Machine-learning estimates, not calculations

When orthorhombic Nb2B3 (111) on rock-salt LaBi (100) is calculated with surrogate r²SCAN+rVV10, the work of separation is 1.6 J/m². When Pm-3m Pd3Sn(111) on I41/amd YSi2(103) is calculated with surrogate r²SCAN+rVV10, the work of separation is 2.5 J/m². When cubic PtAl (100) on orthorhombic Fe3Al2Si4 (010) is calculated with surrogate r²SCAN+rVV10, the work of separation is 2.7 J/m². We ran surrogate r²SCAN+rVV10 on rhombohedral MoB2 (10-14) on CsCl-type TbZn (100) and found that its work of separation is 3.3 J/m². We ran surrogate r²SCAN+rVV10 on Pm-3m FeCo(110) on P-3m1 BaMg2Sb2(0001) (remark: this method failed a lab check: work of separation) and found that its work of separation is 1.8 J/m². When Pm-3m Cu3Au(100) on Cmcm HfSi2(010) is calculated with surrogate r²SCAN+rVV10, the work of separation is 4.3 J/m². When bcc Cr (110) on TiO2 (101) (I4_1/amd) is calculated with surrogate r²SCAN+rVV10 (remark: this method failed a lab check: work of separation), the work of separation is 2.2 J/m². When hexagonal NbAu2 (10-11) on B20 PdGa (110) is calculated with surrogate r²SCAN+rVV10, the work of separation is 2.9 J/m². We ran surrogate r²SCAN+rVV10 on R-3m Bi(01-12) on P3121 GaPO4(10-12) (remark: this method failed a lab check: work of separation) and found that its work of separation is 0.8 J/m². We ran surrogate r²SCAN+rVV10 on cubic ScSb (100) on ilmenite-type CaSnO3 (10-14) (remark: this method failed a lab check: work of separation) and found that its work of separation is 1.3 J/m². We ran surrogate r²SCAN+rVV10 on orthorhombic BeSiN2 (010) on monoclinic ScTaO4 (010) and found that its work of separation is 2.6 J/m². We ran surrogate r²SCAN+rVV10 on Fm-3m Co2MnAl(111) on Pm-3m RuAl(110) and found that its work of separation is 4.3 J/m².